Within ML-r2SCAN, the (10-11) facet of scandium bismuth molybdenum oxide (Sc2BiMo2O9) [P-31m, No. 162] is found to have a surface energy of 0.72 J/m².